Every entry in this file is a machine-learned estimate of what the listed functional would return, not a calculated or measured result. Some random noise has been added.

The value we adopt for the estimated r2SCAN interface segregation energy (referenced to the dopant inside the semiconductor, negative if the best interface site attracts it) of substitutional nitrogen on the Si site at the buried interface of hafnium nitride (rock salt)-covered silicon(001) (remark: an idealized interface) is about -1.84 eV.
The entry for a vacancy of N next to interstitial Nb in beta-Si3N4 (P63/m) records the estimated HSE06 association energy for neutral pair from neutral constituents (> 0 is attractive) as 3.7 eV.
Estimated HSE06 puts the binding energy (positive if they attract) (between neutral defects) for a nearest-neighbor Ni_Si–Cu_i pair in zinc-blende Si0.5Ge0.5 (ordered arrangement of the alloy atoms) at 1.9 eV.
Note on Hf on Ti's site next to interstitial Al in anatase TiO2 (I41/amd): binding energy (positive if they attract) (between neutral defects) with estimated HSE06 is 1.12 eV.
Using estimated r2SCAN, we find that the impurity-modified work of separation for the nickel monoaluminide (110)/Ta-terminated ditantalum boride (001) stack with carbon at a coverage of 0.42 ML between the layers (remark: not checked against measurements) is 2.6 J/m^2.
Entry for the Si_O–Va_O pair in C-type Sc2O3: estimated HSE06 association energy (> 0 is attractive) for neutral defects = 3.7 eV.
Applied to nickel monosilicide on germanium(110) with substitutional nitrogen at the interface (remark: an idealized interface), estimated r2SCAN gives the interface segregation energy (lowest-energy interface site minus semiconductor bulk site) as -1.5 eV.
